Surrogate-model predictions

Q: What does ML-predicted r2SCAN+rVV10 give for P63mc ZnS(10-10) on Pnma CuSbS2(001)?
A: The work of interfacial separation is 0.6 J m-2.

Q: What does ML-predicted r2SCAN+rVV10 give for V₃Sb(100) [Pm-3n] on MoO₃(100) [Pnma] (remark: this method failed a lab check: work of separation)?
A: The work of interfacial separation is 2.6 J m-2.

Q: What does ML-predicted r2SCAN+rVV10 give for HgPo(110) [Fm-3m] on Cr₃Si(110) [Pm-3n]?
A: The work of interfacial separation is 3.3 J m-2.

Task: estimate the ML-predicted r2SCAN+rVV10 result for YZn(111) [Pm-3m] on MgBe₂N₂(0001) [P-3m1] (remark: this method failed a lab check: work of separation).
Answer: work of interfacial separation 1.2 J m-2

Task: estimate the ML-predicted r2SCAN+rVV10 result for CaAg(010) [Cmcm] on RuAl₂(111) [Fddd] (remark: this method failed a lab check: work of separation).
Answer: work of interfacial separation 1.7 J m-2

Task: estimate the ML-predicted r2SCAN+rVV10 result for YGa₂(10-11) [P6/mmm] on ZrGeTe₄(010) [Cmc2₁] (remark: this method failed a lab check: work of separation).
Answer: work of interfacial separation 0.9 J m-2

Q: What does ML-predicted r2SCAN+rVV10 give for CoSn(0001) [P6/mmm] on Zr₂N₂S(0001) [P6₃/mmc] (remark: this method failed a lab check: work of separation)?
A: The work of interfacial separation is 2.4 J m-2.

Q: What does ML-predicted r2SCAN+rVV10 give for Li(110) on TiSi-ended Ti5Si3(10−11) (Mn5Si3 structure) (remark: this method has passed no lab check, and failed one on pairs that react)?
A: The work of separation (WoS) is 1.9 J m-2.

Task: estimate the ML-predicted r2SCAN+rVV10 result for Nb₅Si₃(100) [I4/mcm] on Ta₂Se(001) [P4/nmm].
Answer: work of interfacial separation 1.5 J m-2

Task: estimate the ML-predicted r2SCAN+rVV10 result for Sb(0001) deposited on C49-type TiSi₂(001) (remark: this method has passed no lab check, and failed one on pairs that react).
Answer: work of separation (WoS) 0.8 J m-2

Task: estimate the ML-predicted r2SCAN+rVV10 result for P-3m1 Ta2C(0001) on I4/mmm TaNi2(110).
Answer: work of interfacial separation 5.3 J m-2

Task: estimate the ML-predicted r2SCAN+rVV10 result for Fm-3m LaSe(100) on P4/nmm LaOF(001) (remark: this method failed a lab check: work of separation).
Answer: work of interfacial separation 1 J m-2

Q: What does ML-predicted r2SCAN+rVV10 give for YSi₂(10-11) [P6/mmm] on ScPt₃(110) [Pm-3m]?
A: The work of interfacial separation is 4.1 J m-2.

Q: What does ML-predicted r2SCAN+rVV10 give for Cu₂GeS₃(010) [Cc] on Ba₃SiO₅(112) [I4/mcm]?
A: The work of interfacial separation is 0.8 J m-2.

Task: estimate the ML-predicted r2SCAN+rVV10 result for Ag₃Sn(100) [Pmmn] on Zr(0001) [P6₃/mmc].
Answer: work of interfacial separation 2.8 J m-2

Task: estimate the ML-predicted r2SCAN+rVV10 result for P-3m1 ZrTe2(0001) on R-3m LiPb(01-12).
Answer: work of interfacial separation 0.6 J m-2

Task: estimate the ML-predicted r2SCAN+rVV10 result for FeNi(101) [P4/mmm] on Ti₃Al(0001) [P6₃/mmc].
Answer: work of interfacial separation 4.4 J m-2

Q: What does ML-predicted r2SCAN+rVV10 give for CoGa₃(001) [P4₂/mnm] on Ni(111) [Fm-3m]?
A: The work of interfacial separation is 3.4 J m-2.

Q: What does ML-predicted r2SCAN+rVV10 give for MnF₂(101) [P4₂/mnm] on RuGa₂(010) [Fddd]?
A: The work of interfacial separation is 0.8 J m-2.

Q: What does ML-predicted r2SCAN+rVV10 give for P63/mmc Tm(0001) on Fm-3m Co2MnSi(111)?
A: The work of interfacial separation is 4.3 J m-2.

Task: estimate the ML-predicted r2SCAN+rVV10 result for Cc Ga2Se3(010) on F-43m BP(110).
Answer: work of interfacial separation 0.9 J m-2

Task: estimate the ML-predicted r2SCAN+rVV10 result for Fm-3m ScSb(100) on Cmcm LaRh(010).
Answer: work of interfacial separation 1.2 J m-2

Q: What does ML-predicted r2SCAN+rVV10 give for Fm-3m Cu(100) on Fm-3m Ca(111)?
A: The work of interfacial separation is 2.2 J m-2.

Task: estimate the ML-predicted r2SCAN+rVV10 result for Be(0001) deposited on Ga-terminated Ti₂GaC(0001) (remark: this method has passed no lab check, and failed one on pairs that react).
Answer: work of separation (WoS) 2.5 J m-2

Task: estimate the ML-predicted r2SCAN+rVV10 result for Ni(001) deposited on LaAlO₃(11−20) (remark: this method failed a lab check: a work of adhesion's change between two substrates).
Answer: work of separation (WoS) 1.6 J m-2

Task: estimate the ML-predicted r2SCAN+rVV10 result for P-421m BaSe3(100) on Pna21 ZnCl2(100).
Answer: work of interfacial separation 0.7 J m-2

Q: What does ML-predicted r2SCAN+rVV10 give for Sb₂Te(0001) [P-3m1] on Li₃N(11-20) [P6/mmm] (remark: this method failed a lab check: work of separation)?
A: The work of interfacial separation is 0.7 J m-2.

Task: estimate the ML-predicted r2SCAN+rVV10 result for SrSn(001) [Cmcm] on Cu(110) [Fm-3m].
Answer: work of interfacial separation 1.8 J m-2

Q: What does ML-predicted r2SCAN+rVV10 give for P63/mmc Ti(0001) on I-42m Cu2CdSiTe4(001) (remark: this method failed a lab check: work of separation)?
A: The work of interfacial separation is 2.5 J m-2.

Task: estimate the ML-predicted r2SCAN+rVV10 result for RuAs₂(010) [Pnnm] on PtAs₂(110) [Pa-3].
Answer: work of interfacial separation 1.6 J m-2

Q: What does ML-predicted r2SCAN+rVV10 give for Mo₃Si(111) [Pm-3n] on Ga₃PO₇(11-20) [R3m] (remark: this method failed a lab check: work of separation)?
A: The work of interfacial separation is 3.1 J m-2.

Task: estimate the ML-predicted r2SCAN+rVV10 result for Mo₂C(010) [Pbcn] on LaPb₃(110) [Pm-3m].
Answer: work of interfacial separation 2.4 J m-2